Crystal; Symmetry; Functional; Result
Y3KTe5; Cmcm, orthorhombic; ML-r2SCAN, quasi-harmonic to first order; mean linear thermal expansion at 300 K by r2SCAN 16 10⁻⁶/K
Ta2Fe; I4/mcm, tetragonal; ML-r2SCAN, quasi-harmonic to first order; mean linear thermal expansion at 300 K by r2SCAN 6 10⁻⁶/K
GaFe3NiGe2N; P-4m2, tetragonal; ML-r2SCAN, quasi-harmonic to first order; mean linear thermal expansion at 300 K by r2SCAN 13 10⁻⁶/K
Ta5Nb3Ga2N4; Pm, monoclinic; ML-r2SCAN, quasi-harmonic to first order; mean linear thermal expansion at 300 K by r2SCAN 6 10⁻⁶/K
NiPt; Pm-3m; ML-r2SCAN meta-GGA; mean linear thermal expansion at 300 K 12 ppm/K
TbTe3As3O15; Pca21, orthorhombic; ML-r2SCAN, quasi-harmonic to first order; mean linear thermal expansion at 300 K by r2SCAN 7 10⁻⁶/K
V6RhNi; Pm-3, cubic; ML-r2SCAN, quasi-harmonic to first order; mean linear thermal expansion at 300 K by r2SCAN 7 10⁻⁶/K
BaSrIn8Rh12; P-6m2, hexagonal; ML-r2SCAN, quasi-harmonic to first order; mean linear thermal expansion at 300 K by r2SCAN 11 10⁻⁶/K
CdAl2GeAs4; I-42m, tetragonal; ML-r2SCAN+rVV10, quasi-harmonic to first order; mean linear thermal expansion at 300 K by r2SCAN 5 10⁻⁶/K
CrFeAs; Pnma; ML-r2SCAN, quasi-harmonic to first order; mean linear thermal expansion at 300 K by r2SCAN 13 10⁻⁶/K
La4CoNi; Pmc21, orthorhombic; ML-r2SCAN, quasi-harmonic to first order; mean linear thermal expansion at 300 K by r2SCAN 9 10⁻⁶/K
CaLaBiSe4; P2/m, monoclinic; ML-r2SCAN, quasi-harmonic to first order; mean linear thermal expansion at 300 K by r2SCAN 12 10⁻⁶/K
NaMg3Ga8; P3m1; ML-r2SCAN meta-GGA; mean linear thermal expansion at 300 K 23 ppm/K
Na7Ca8Mg9; P-3m1, trigonal; ML-r2SCAN, quasi-harmonic to first order; mean linear thermal expansion at 300 K by r2SCAN 27 10⁻⁶/K
Ba5Bi6; Fdd2, orthorhombic; ML-r2SCAN meta-GGA; mean linear thermal expansion at 300 K 18 ppm/K
V7ZrW4C16; Pm, monoclinic; ML-r2SCAN, quasi-harmonic to first order; mean linear thermal expansion at 300 K by r2SCAN 6 10⁻⁶/K
C13H13BrN2O2; P21, monoclinic; ML-r2SCAN, quasi-harmonic to first order; mean linear thermal expansion at 300 K by r2SCAN 22 10⁻⁶/K
NiCrN2; P4/mmm, tetragonal; ML-r2SCAN, quasi-harmonic to first order; mean linear thermal expansion at 300 K by r2SCAN 8 10⁻⁶/K
Al2SbAs; I-42d, tetragonal; ML-r2SCAN, quasi-harmonic to first order; mean linear thermal expansion at 300 K by r2SCAN 5 10⁻⁶/K
BaSrW2O8; I-4m2, tetragonal; ML-r2SCAN meta-GGA; mean linear thermal expansion at 300 K 7 ppm/K
MgSc4Ni3B3; Amm2; ML-r2SCAN meta-GGA; mean linear thermal expansion at 300 K 11 ppm/K
LaMn2Ge2; I4/mmm, tetragonal; ML-r2SCAN meta-GGA; mean linear thermal expansion at 300 K 13 ppm/K
Ti3C; P4/m, tetragonal; ML-r2SCAN meta-GGA; mean linear thermal expansion at 300 K 6 ppm/K
Li2B3ON3; Pmm2, orthorhombic; ML-r2SCAN meta-GGA; mean linear thermal expansion at 300 K 7 ppm/K
Mg5Pd6Ga; Immm, orthorhombic; ML-r2SCAN meta-GGA; mean linear thermal expansion at 300 K 16 ppm/K
Sr4PdO6; C2, monoclinic; ML-r2SCAN meta-GGA; mean linear thermal expansion at 300 K 12 ppm/K
V3Mo2PO11; P1, triclinic; ML-r2SCAN meta-GGA; mean linear thermal expansion at 300 K 5 ppm/K
ZrHfO4; I41/amd; ML-r2SCAN, quasi-harmonic to first order; mean linear thermal expansion at 300 K by r2SCAN 6 10⁻⁶/K
PtSnO; P-1; ML-r2SCAN+rVV10, quasi-harmonic to first order; mean linear thermal expansion at 300 K by r2SCAN 7 10⁻⁶/K
HfTa3B8; Imma, orthorhombic; ML-r2SCAN, quasi-harmonic to first order; mean linear thermal expansion at 300 K by r2SCAN 6 10⁻⁶/K
Co6B8Se9S9; Fdd2; ML-r2SCAN, quasi-harmonic to first order; mean linear thermal expansion at 300 K by r2SCAN 7 10⁻⁶/K
BaSc2Pd9; R-3m, rhombohedral; ML-r2SCAN meta-GGA; mean linear thermal expansion at 300 K 13 ppm/K